Estimates from a network trained on simulations for real and hypothetical materials.

We ran ML-r2SCAN meta-GGA on amorphous Si22H16Co39N23 (density 2.102 g/cm³) (remark: a learned potential made the glass) and found that its static dielectric constant is 13.3.
When MnNb on amorphous ZrO2 is calculated with ML-r2SCAN meta-GGA (remark: a learned potential made the glass), the unrelaxed work of separation is 3.21 J/m².